According to ML-DFT-r2SCAN, LaRuGa3 (space group Pm-3m) has an interband ε2 (1.5 eV) of 22.6.